Estimates for ideal, clean interfaces

[estimated r2SCAN+rVV10] L12 Ni3Si(111) on a hexagonal AlN(11-20) substrate (remark: this method failed a lab check: work of separation): ideal work of separation = 2.11 J/m2
[estimated r2SCAN+rVV10] orthorhombic MoP2(010) on a cubic RbCl(100) substrate (remark: this method failed a lab check: work of separation): ideal work of separation = 0.25 J/m2
[estimated r2SCAN+rVV10] monoclinic Pd5B2(100) on a Co2Si-type Ni2Ge(001) substrate: ideal work of separation = 3.5 J/m2
[estimated r2SCAN+rVV10] P63/mmc AuSn(10-11) on Fm-3m LaS(100): ideal work of separation = 1.47 J/m2
[estimated r2SCAN+rVV10] body-centered cubic Li(100) on a cubic KMgF3(100) substrate (remark: this method failed a lab check: work of separation): ideal work of separation = 0.56 J/m2
[estimated r2SCAN+rVV10] rhombohedral MgB9N(0001) on an orthorhombic PdF4(010) substrate: ideal work of separation = 6.37 J/m2
[estimated r2SCAN+rVV10] hexagonal LiPd(10-10) on a hexagonal SrAs(10-10) substrate (remark: this method failed a lab check: work of separation): ideal work of separation = 1.97 J/m2
[estimated r2SCAN+rVV10] tetragonal Nb3Si2(100) on a monoclinic Ta2Te3(20-1) substrate: ideal work of separation = 1.64 J/m2
[estimated r2SCAN+rVV10] Fm-3m Rh2P(111) on F-43m ZnSe(111)B (remark: this method failed a lab check: work of separation): ideal work of separation = 1.62 J/m2
[estimated r2SCAN+rVV10] C49 HfGe2(010) on a B2 TmTl(111) substrate: ideal work of separation = 2.32 J/m2
[estimated r2SCAN+rVV10] P63/mmc Ru2B3(10-10) on Pm-3n Nb3Pt(110): ideal work of separation = 5.24 J/m2
[estimated r2SCAN+rVV10] P42/mnm RuO2(100) on P63/mmc WB2(0001): ideal work of separation = 4.78 J/m2